Surrogate-model predictions

B1 LiF(100) with a D0a Cu3Al(001) overlayer
functional: ML-predicted r2SCAN+rVV10
remark: this method failed a lab check: work of separation
work of separation: 0.42 J/m²

R-3m TlSbTe2(0001) on P42/mnm MnO2(101)
functional: ML-predicted r2SCAN+rVV10
work of separation: 0.61 J/m²

orthorhombic ZrGe2(001) with a B2 YbIn(110) overlayer
functional: ML-predicted r2SCAN+rVV10
work of separation: 2.06 J/m²

P-31c Ti3O(0001) on Fm-3m K2O(111)
functional: ML-predicted r2SCAN+rVV10
remark: this method failed a lab check: work of separation
work of separation: 0.6 J/m²

trigonal ZrTe2(0001) with a cubic BaNbO3(110) overlayer
functional: ML-predicted r2SCAN+rVV10
work of separation: 0.58 J/m²

body-centered cubic Mo(110) with a cubic Mo3Ge(100) overlayer
functional: ML-predicted r2SCAN+rVV10
work of separation: 4.81 J/m²

rhombohedral RbHoS2(11-20) with a rhombohedral KTbS2(0001) overlayer
functional: ML-predicted r2SCAN+rVV10
work of separation: 0.38 J/m²

tetragonal Co2B(110) with a L12 ThRh3(100) overlayer
functional: ML-predicted r2SCAN+rVV10
work of separation: 4.68 J/m²

F-43m ZnSe(110) on Pnnm RuSb2(110)
functional: ML-predicted r2SCAN+rVV10
work of separation: 0.49 J/m²

orthorhombic BaZnF4(110) with a rhombohedral Sb(0001) overlayer
functional: ML-predicted r2SCAN+rVV10
remark: this method failed a lab check: work of separation
work of separation: 0.3 J/m²

orthorhombic NiGe(001) with a cubic LaNi2(100) overlayer
functional: ML-predicted r2SCAN+rVV10
work of separation: 2.98 J/m²

SiO2(100) (I-42d) with a tetragonal CuAl2(211) overlayer
functional: ML-predicted r2SCAN+rVV10
remark: this method failed a lab check: work of separation
work of separation: 2.21 J/m²

Cu(111)/NaTaO3(120)
functional: ML-predicted r2SCAN+rVV10
remark: this method failed a lab check: a work of adhesion's change between two substrates
work of separation: 0.74 J/m²

cubic LaRu2(111) with a hexagonal La10Si8O3(10-10) overlayer
functional: ML-predicted r2SCAN+rVV10
work of separation: 2.31 J/m²

B2 PrHg(111) with an orthorhombic ScGe2(010) overlayer
functional: ML-predicted r2SCAN+rVV10
work of separation: 2.34 J/m²

P213 RhSi(110) on Fm-3m K2PtCl6(110)
functional: ML-predicted r2SCAN+rVV10
remark: this method failed a lab check: work of separation
work of separation: 0.55 J/m²